Surrogate-model predictions

formula & space group & case & theory & pairing energy (neutral defects, isolated defects minus complex) [eV] \\
\hline
4H-SiC & P63mc & Te on C's site next to a vacancy of C & surrogate hybrid DFT (HSE06) & 3.15 \\